Predictions of a model fitted to DFT for possibly hypothetical materials:

We ran ML-r²SCAN+rVV10 on the Tl (10-10)/monolayer BiOBr junction and found that its unrelaxed work of separation is 0.3 J/m².